For PH5: ML-estimated high-frequency dielectric constant ≈ 2.4
In addition, the ML-estimated high-frequency dielectric constant of InSbTeSe2 is 12.5.
Subject: sodium chromium diphosphate (NaCrP2O7) (No. 13) ML-estimated high-frequency relative permittivity
Hi, the value is 2.73.
> what's the room-temperature ML-estimated electronic dielectric constant of YbIO?
5.00
Assume the ML-estimated high-frequency permittivity of Al0.64Ga0.0065In0.1235B0.23N is 4.20.
entry: CdCu3Pd4O12 | ML-estimated ε_∞ | 10.9